Crystal, Method, Remark, Formation energy [eV/atom]
Co₉₃Ta₇ amorphous alloy, ML-r²SCAN, a learned potential made the glass, 0.09
B₉Co₃₆Fe₃₆Y₁₉ amorphous alloy, ML-r²SCAN, a learned potential made the glass, 0.02
amorphous Co91Al9, ML-r²SCAN, a learned potential made the glass, 0.03
amorphous Hf38Fe25Mo22Ti15 oxide, ML-r2SCAN+rVV10, a learned potential made the glass, -2.94
amorphous Mg64Si15Y13Sr8 oxide, ML-r2SCAN+rVV10, a learned potential made the glass, -3.11
amorphous Si94Zr6 oxynitride with 40% N, ML-r2SCAN+rVV10, a learned potential made the glass, -2.13
a-Ta₀.₄₈Nb₀.₂₉Si₀.₂₃O₂.₃₈₅, ML-r2SCAN+rVV10, a learned potential made the glass, -2.94
a-B₀.₉₂La₀.₀₈OxNy (N/(N+O) = 0.35), ML-r2SCAN+rVV10, a learned potential made the glass, -2.02